These calculated values have been blurred a little, so none is exact

approximate HSE06 run on HfZrO4 in Pc, scandium in place of one hafnium atom paired with a vacant oxygen site, an ordered alloy finished: E_C − ε(+2/+1) = 4.75 eV
approximate HSE06 run on 4H-SiC in P63mc, As_Si-C_Si complex (remark: at or just beyond a band edge in HSE06) finished: distance of the +1/-1 level below the conduction band = 0.25 eV
approximate HSE06 run on alpha-quartz SiO2, 1NN complex of F at an interstitial site with the F_i defect (remark: the host may rearrange around F_i–F_i(0)) finished: charge transition level (0/-2) below the conduction band minimum = 4.31 eV
approximate HSE06 run on wurtzite ZnO, Sn_Zn substitutional defect with substitutional Mg on the Zn site as its nearest neighbour finished: depth of the +2/+1 level below the CBM = 0.41 eV
approximate HSE06 run on C in Fd-3m, Sn in place of one C atom beside Sn at a C site (remark: Sn_C–Sn_C(+2) may not be converged; Sn_C–Sn_C(+1) may not be converged) finished: energy of the +2/+1 transition below the conduction band bottom = 4.75 eV
approximate HSE06 run on monoclinic ZrO2 in P21/c, O interstitial finished: transition level below conduction band (+2/0) = 4.13 eV
approximate HSE06 run on polar orthorhombic HfO2, Mg_Hf-Zr_Hf pair (remark: the host may rearrange around Mg_Hf–Zr_Hf(+1)) finished: +1/0 thermodynamic level below the CBM = 5.7 eV
approximate HSE06 run on 2H-MoS2 in P63/mmc, 1NN complex of substitutional Ti on the Mo site with the F-on-S substitution finished: charge transition level (0/-1) below the conduction band minimum = 1.02 eV
approximate HSE06 run on theta-Al2O3, missing Al atom (remark: v_Al(+2) can rearrange into a lower defect; the host may rearrange around v_Al(+2); the host may rearrange around v_Al(+1)) finished: transition level below conduction band (+2/+1) = 6.4 eV
approximate HSE06 run on rock-salt MgO, Ga_Mg substitutional defect adjacent to H at an interstitial site finished: CBM-referenced depth of ε(0/-2) = 0.39 eV